Q: What does ML-r²SCAN give for Pt3Ga2As (space group Pnma)?
A: The intrinsic resistivity at 300 K is 32.7 uOhm cm.

Q: What does ML-PBEsol with spin–orbit coupling give for PtIn2Te5 (space group P-3)?
A: The intrinsic resistivity at 300 K is 91 uOhm cm.

Task: estimate the ML-r²SCAN result for hexagonal CaAgGa (space group P-6m2).
Answer: intrinsic resistivity at 300 K 18.2 uOhm cm

Task: estimate the ML-PBEsol with spin–orbit coupling result for tetragonal Au2CdSn (space group I4mm).
Answer: intrinsic resistivity at 300 K 14.6 uOhm cm

Q: What does ML-r²SCAN give for orthorhombic NbMnB4 (space group Immm)?
A: The intrinsic resistivity at 300 K is 17.7 uOhm cm.

Task: estimate the ML-r²SCAN result for monoclinic Sc2NiSn (space group P21/m).
Answer: intrinsic resistivity at 300 K 59 uOhm cm

Q: What does ML-GGA-PBEsol give for monoclinic Sr3Mg4In2 (space group C2/m)?
A: The intrinsic resistivity at 300 K is 45.0 uOhm cm.

Task: estimate the ML-PBEsol with spin–orbit coupling result for Zr4C2Sb (space group Cmcm).
Answer: intrinsic resistivity at 300 K 51 uOhm cm

Task: estimate the ML-r²SCAN result for monoclinic Y2C2Sb (space group C2/m).
Answer: intrinsic resistivity at 300 K 43.7 uOhm cm

Q: What does ML-r²SCAN give for LuPd2Al3 (space group P6/mmm)?
A: The intrinsic resistivity at 300 K is 13.8 uOhm cm.

Q: What does ML-r²SCAN give for monoclinic SrNiMgBi2 (space group P21/m)?
A: The intrinsic resistivity at 300 K is 48 uOhm cm.

Q: What does ML-r²SCAN give for Mg5Au3 (space group P63/mcm)?
A: The intrinsic resistivity at 300 K is 10.7 uOhm cm.

Q: What does ML-r²SCAN give for hexagonal Ta7Mn3Nb21N29 (space group P63mc)?
A: The intrinsic resistivity at 300 K is 97 uOhm cm.

Task: estimate the ML-r²SCAN result for tetragonal IrW7 (space group P4/mmm).
Answer: intrinsic resistivity at 300 K 10.1 uOhm cm

Task: estimate the ML-r²SCAN result for tetragonal PrPd2Zn2 (space group I4/mmm).
Answer: intrinsic resistivity at 300 K 19.1 uOhm cm

Task: estimate the ML-r²SCAN result for orthorhombic Cs3Ba2La2Ga6Au11 (space group Pnma).
Answer: intrinsic resistivity at 300 K 120 uOhm cm

Q: What does ML-r²SCAN give for SrB2 (space group P6/mmm)?
A: The intrinsic resistivity at 300 K is 29.9 uOhm cm.

Q: What does ML-PBEsol with spin–orbit coupling give for rhombohedral PtTe (space group R-3m)?
A: The intrinsic resistivity at 300 K is 13.8 uOhm cm.

Task: estimate the ML-r²SCAN result for monoclinic InTi3N5 (space group P2/m).
Answer: intrinsic resistivity at 300 K 86 uOhm cm

Task: estimate the ML-r²SCAN result for trigonal BPd6Au3 (space group P31).
Answer: intrinsic resistivity at 300 K 12.8 uOhm cm

Task: estimate the ML-r²SCAN result for hexagonal B2ZnSi (space group P63/mmc).
Answer: intrinsic resistivity at 300 K 10.4 uOhm cm

Task: estimate the ML-r²SCAN result for Ca4AgGa3 (space group Pmm2).
Answer: intrinsic resistivity at 300 K 47 uOhm cm

Task: estimate the ML-GGA-PBEsol result for orthorhombic SrInAl (space group Ima2).
Answer: intrinsic resistivity at 300 K 35.3 uOhm cm

Q: What does ML-r²SCAN give for rhombohedral AgSn2Sb2 (space group R-3m)?
A: The intrinsic resistivity at 300 K is 24.2 uOhm cm.

Q: What does ML-PBEsol with spin–orbit coupling give for monoclinic MnTe2 (space group P2/m)?
A: The intrinsic resistivity at 300 K is 63 uOhm cm.

Q: What does ML-r²SCAN give for rhombohedral Hf2BeBN (space group R3m)?
A: The intrinsic resistivity at 300 K is 11.6 uOhm cm.

Task: estimate the ML-r²SCAN result for La15Mg2Zr2Ga2 (space group P21/m).
Answer: intrinsic resistivity at 300 K 285 uOhm cm

Q: What does ML-r²SCAN give for orthorhombic La4Cu3Ir (space group Pmm2)?
A: The intrinsic resistivity at 300 K is 60 uOhm cm.

Q: What does ML-r²SCAN give for hexagonal Sr6La6In5N5 (space group P63/mcm)?
A: The intrinsic resistivity at 300 K is 180 uOhm cm.

Q: What does ML-GGA-PBEsol give for orthorhombic La9In6Sn2 (space group Imma)?
A: The intrinsic resistivity at 300 K is 215 uOhm cm.

Q: What does ML-r²SCAN give for In2ScN (space group Cmmm)?
A: The intrinsic resistivity at 300 K is 19.6 uOhm cm.

Task: estimate the ML-GGA-PBEsol result for orthorhombic NaRu3N6 (space group Cmmm).
Answer: intrinsic resistivity at 300 K 54 uOhm cm